Surrogate-model predictions.

rhombohedral Al8Sn15Ge5C20N8 (R3m) was studied in ML-HSE06 with spin-orbit coupling where it matters, over all directions, where its electron band mass equals 0.236 m0.

Nd2V2O4(SeO3)4·H2O (C2/c) was studied in ML-r2SCAN meta-GGA, where its electron band mass equals 13.7 m0.

Within ML-r2SCAN+rVV10, monoclinic C12H7CeN2O7 (Cc) is found to have an electron band mass of 6.3 m0.

Within ML-r2SCAN+rVV10, monoclinic Cs2B2Cl3O3 (Cm) is found to have an electron band mass of 8.0 m0.

Within ML-r2SCAN+rVV10, monoclinic BePH3 (C2) is found to have an electron band mass of 0.65 m0.

orthorhombic K2CoBr4 (Pnma) was studied in ML-r2SCAN+U+rVV10, where its electron band mass equals 26.7 m0.

rhombohedral Y2Te3 (R-3m) was studied in ML-r2SCAN+rVV10, where its electron band mass equals 0.54 m0.

hexagonal RbPbIO6 (P6_322) was studied in ML-r2SCAN meta-GGA, where its electron band mass equals 0.60 m0.

Within ML-r2SCAN+U, cubic GaAg3Fe4O12 (Im-3) is found to have an electron band mass of 8.4 m0.

rhombohedral Gd7Mo7O30 (R-3) was studied in ML-r2SCAN+U, where its electron band mass equals 7.2 m0.

tetragonal KBa2V3O10 (P4/mmm) was studied in ML-r2SCAN meta-GGA, where its electron band mass equals 2.48 m0.

cubic YbMgNiH4 (P2_13) was studied in ML-r2SCAN meta-GGA, where its electron band mass equals 1.32 m0.

Rb6Sr12Nb4As3Br33 (C2/m) was studied in ML-r2SCAN+rVV10, where its electron band mass equals 9.8 m0.

monoclinic SeO3 (Pm) was studied in ML-r2SCAN meta-GGA, where its electron band mass equals 0.70 m0.

Within ML-r2SCAN+rVV10, triclinic TlTaH2Cl8 (P-1) is found to have an electron band mass of 3.0 m0.

tetragonal KLiLaTaO5 (P4/nmm) was studied in ML-r2SCAN meta-GGA, where its electron band mass equals 0.95 m0.

KScZn2Cl8 (R-3) was studied in ML-r2SCAN+rVV10, where its electron band mass equals 14.2 m0.

Within ML-r2SCAN meta-GGA, Cd(AsF6)F (P-1) is found to have an electron band mass of 0.65 m0.

Within ML-r2SCAN+rVV10, triclinic C12H8O4 (P-1) is found to have an electron band mass of 3.3 m0.

Within ML-r2SCAN+U, monoclinic Zn2Ta2VO8 (C2/c) is found to have an electron band mass of 4.2 m0.

Within ML-r2SCAN+rVV10, rhombohedral C21H30CaF6Sb (R3) is found to have an electron band mass of 6.0 m0.

Within ML-r2SCAN+U, cubic La6Ce9Cl5O20 (F-43m) is found to have an electron band mass of 2.77 m0.

Within ML-r2SCAN+rVV10, tetragonal Ga2Sn2O5 (I4_1/a) is found to have an electron band mass of 0.75 m0.

Within ML-r2SCAN meta-GGA, hexagonal Cu4(NH3)(GeN2)2 (P6_3mc) is found to have an electron band mass of 0.40 m0.